# Machine-learning estimates (not first-principles results)

cubic Rb$_{2}$Ge$_{2}$O$_{3}$ [#227] | ML-DFT-r2SCAN | bulk modulus B$_{0}$ 31.0 GPa
triclinic Ge$_{8}$Se$_{7}$O [#2] | ML-DFT-r2SCAN | high-frequency dielectric constant ε$_{∞}$ (r2SCAN) 11.4